Surrogate-model predictions

{"compound": "Ca4As2O(001) on a SnF4(001) substrate", "method": "estimated r²SCAN+rVV10", "work of interfacial separation [J/m²]": 0.63}
{"compound": "I4/mcm W5Si3(101) on I4/mcm Mo5Si3(101)", "method": "estimated r²SCAN+rVV10", "work of interfacial separation [J/m²]": 5.68}
{"compound": "Pd3Te2(010) on a Sr2Si(001) substrate", "method": "estimated r²SCAN+rVV10", "remark": "this method failed a lab check: work of separation", "work of interfacial separation [J/m²]": 1.69}
{"compound": "YF3(010) on a NdAlO3(10-14) substrate", "method": "estimated r²SCAN+rVV10", "work of interfacial separation [J/m²]": 1.28}
{"compound": "P42/mnm CrO2(100) on I4/mmm Ba2SnO4(001)", "method": "estimated r²SCAN+rVV10", "remark": "this method failed a lab check: work of separation", "work of interfacial separation [J/m²]": 0.62}
{"compound": "TaB2(10-11) on a Ti2O(01-11) substrate", "method": "estimated r²SCAN+rVV10", "work of interfacial separation [J/m²]": 3.28}
{"compound": "LaCu2(0001) on a NdTe(100) substrate", "method": "estimated r²SCAN+rVV10", "work of interfacial separation [J/m²]": 1.59}
{"compound": "PtSn(10-11) on a SrS(100) substrate", "method": "estimated r²SCAN+rVV10", "remark": "this method failed a lab check: work of separation", "work of interfacial separation [J/m²]": 1.12}